According to ML-r2SCAN meta-GGA, Mo4Si [P213, No. 198] has a reflectance (dip in reflectance) of 56 %.
According to ML-r2SCAN meta-GGA, CaY3SbPt5 [P3m1, No. 156] has a reflectance (dip in reflectance) of 41 %.
At the ML-r2SCAN meta-GGA level, CaY3S4 [I4/mmm, No. 139] shows a reflectance (dip in reflectance) of 4 %.
According to ML-r2SCAN meta-GGA, Pd4Tl3 [C2/c] has a reflectance (dip in reflectance) of 52 %.
According to ML-r2SCAN meta-GGA, AuTiGa6 [P4/mmm, No. 123] has a reflectance (dip in reflectance) of 64 %.
At the ML-r2SCAN meta-GGA level, Y3IrPt2Ga3 [P-62m] shows a reflectance (dip in reflectance) of 39 %.
According to ML-r2SCAN meta-GGA, HfMn2V4 [I4/mmm] has a reflectance (dip in reflectance) of 52 %.
At the ML-r2SCAN meta-GGA level, La3PdGa10 [Pmmm, No. 47] shows a reflectance (dip in reflectance) of 51 %.
According to ML-r2SCAN meta-GGA, Ir2HfAl [P63/mmc] has a reflectance (dip in reflectance) of 43 %.
According to ML-r2SCAN meta-GGA, La2CuIn3 [Cm, No. 8] has a reflectance (dip in reflectance) of 50 %.
At the ML-r2SCAN meta-GGA level, ScSn2Si [P63/mmc, No. 194] shows a reflectance (dip in reflectance) of 60 %.
According to ML-r2SCAN+rVV10, Ba2SrAl2Ge2 [R-3m, No. 166] has a reflectance (dip in reflectance) of 39 %.
According to ML-r2SCAN+rVV10, Ba3LaSe4 [Cmmm] has a reflectance (dip in reflectance) of 6 %.
According to ML-r2SCAN meta-GGA, Ti2NiGa8 [P4/mmm] has a reflectance (dip in reflectance) of 51 %.
According to ML-r2SCAN meta-GGA, Ba6Cd5P [Immm] has a reflectance (dip in reflectance) of 46 %.
At the ML-r2SCAN meta-GGA level, Y2TiN2 [Cm] shows a reflectance (dip in reflectance) of 28 %.